| crystal | functional | valence-band edge of HgCdTe$_2$ above that of CuGaSe$_2$ [eV] |
|---|---|---|
| P-4m2 HgCdTe2(100) [zincblende (110)] on I-42d CuGaSe2(101), fit 2 | ML-r2SCAN+rVV10 with HSE06 band edges | 0.2 |